1. tetragonal Sr<sub>11</sub>Ce<sub>2</sub>N<sub>10</sub> (space group P4<sub>2</sub>/mnm): ML-DFT (r2SCAN) stiffness matrix element C<sub>33</sub> 107 GPa